Estimates, from a fitted model

For each compound: ML-estimated room-temperature thermal conductivity [W/(cm K)]; ML-estimated volume per atom [Å³/atom]; ML-estimated Debye temperature [kelvin]; ML-estimated linear thermal expansion coefficient [ppm/K]
V3Cs4Te16 | 0.0050 37.4 122 27.6
FNiPbS3Y [No. 129] | 0.012 19.51 258 14.2
ZnSnP0.2As1.8 | 0.027 24.9 287 7.5
Ga14Sc2Eu2O27 | 0.041 11.25 520 6.8
NbLi7As4 | 0.027 18.05 339 22.2
Hf2Fe2O7 | 0.053 11.11 479 7.4
Cr4SbP6 | 0.058 14.01 571 10.2
Co0.37Sb3Mo0.63 | 0.023 22.6 283 12.0
HoCsGeTe4 | 0.0058 36.7 135 21.1
Tb3B5O12 | 0.069 10.05 639 6.8
CeCuS0.1Te0.9O | 0.019 19.41 237 14.0
NaGd(SO4)2 | 0.027 12.42 395 13.6
FeTb2Te4 | 0.010 29.2 189 12.6
CaBa2As2 | 0.011 34.4 197 16.4
Pt0.53Si0.47 | 0.21 14.89 310 12.6
La0.31Sr1.69CoO4 | 0.019 13.69 402 12.3